Properties predicted by machine learning for possibly hypothetical materials:

Formula & Symmetry & Case & Functional & Remark & Result \\
\hline
CaBiO$_3$ & R3 & - & ML-r2SCAN+U & - & electron effective mass 2.8 electron masses \\
Si$_2$OS$_3$ & P-31m & - & ML-r2SCAN & - & predicted band gap 3.91 eV \\
amorphous Sn43Al34Si23 oxide & - & - & ML-r2SCAN with HSE06's shift & a learned potential made the glass; this method failed a lab check & predicted Tauc gap 3.44 eV \\
Nb3Au on CdSe(000-1) & - & - & ML-r2SCAN & - & interface energy 0.34 J/m² \\
monolayer HfS2 on RhTe2 & - & - & ML-r2SCAN+rVV10 with HSE06 band edges & this method failed a lab check & electron barrier 0.33 eV \\
interface of β-Al$_{0.5}$In$_{0.5}$GaO$_3$ with β-Al$_{1.5}$Ga$_{0.5}$O$_3$ on a (010) β-Al$_{0.25}$In$_{0.5}$Ga$_{1.25}$O$_3$ substrate & - & - & an ML model of a dielectric-dependent hybrid with spin–orbit coupling & this method failed a lab check & electron barrier from the first layer into the second 1.32 eV \\
GaNb$_2$Li$_2$BO$_9$ & P1 & - & ML-r2SCAN & - & static dielectric constant 20.5 \\
Cu$_6$YSi$_2$ & P4/mmm & - & ML-r2SCAN & - & formation energy -0.30 eV per atom \\
amorphous Hf$_{0.9}$Ca$_{0.1}$O$_{1.9}$/WSe$_2$ monolayer gate stack & - & - & ML-r2SCAN with hybrid band edges & a learned potential made the glass; this method failed a lab check & electron barrier 1.84 eV \\
MgAgB$_2$W$_2$Cl$_2$ & Imm2 & - & ML-r2SCAN & - & predicted band gap 0.00 eV \\
Zr2RhGa8 & P4/mmm & - & ML-HSE06 & - & predicted band gap 0.00 eV \\
CoPt(001) on a CsAgO(101) substrate & - & - & ML-r2SCAN+rVV10 & this method failed a lab check & work of separation 0.99 J/m² \\
MoP on InAlAs2(110) & - & - & ML-r2SCAN & - & interface energy 1.38 J/m² \\
Al$_2$CdSeS$_3$(0 0 1) & P1 & - & ML-r2SCAN & - & surface energy 0.61 J/m² \\
YGa$_2$–AlGaSb$_2$(110) interface & - & - & ML-r2SCAN with HSE06 band edges & this method failed a lab check & electron barrier 0.37 eV \\
amorphous La2Ti2O7 on GaN & - & - & ML-r2SCAN with hybrid band edges & a learned potential made the glass; this method failed a lab check & electron barrier 1.40 eV \\
Ba4Nb2O9 & P63/m & (10-14) surface, from the bulk band edges & ML-r2SCAN & - & ionization energy 5.01 eV \\
Ca$_{10}$Ge$_3$AsN$_3$ & P-43m & - & ML-HSE06 & - & predicted band gap 0.00 eV \\
SiTeS$_4$(0 2 1) & C2/m & - & ML-r2SCAN+rVV10 & - & ionization energy 5.90 eV \\
amorphous Sr38Al35Ge22Sc5 oxide & - & - & ML-r2SCAN with HSE06's shift & a learned potential made the glass; this method failed a lab check & predicted Tauc gap 4.97 eV \\
ZrHf$_{15}$O$_{32}$ & P1 & - & ML-r2SCAN & - & formation energy -3.82 eV per atom \\
Ru(0001) on LiNbO3(11−20) (lithium niobate structure) & - & - & ML-r2SCAN+rVV10 & this method failed a lab check & work of separation 1.63 J/m² \\
MnVF$_8$ & Amm2 & - & ML-r2SCAN+U+rVV10 & - & formation energy -2.69 eV per atom \\
CsSnBi & Imm2 & - & ML-r2SCAN & - & static dielectric constant 14.3 \\